Estimated by a model fitted to DFT

## diamond cubic Si in No. 227, O at an interstitial site paired with vanadium at a substitutional site
ML-HSE06 results
Eb (energy released on pairing) for (vanadium(Si)–O(i))⁺ from vanadium(Si)⁺ + O(i)⁰: 0.57 eV

## zinc-blende BN, Y on B's site next to a vacancy of B
surrogate HSE06 results
binding energy (positive if they attract) (Y_B(0) + v_B(-2) → Y_B–v_B(-2)): 2.02 eV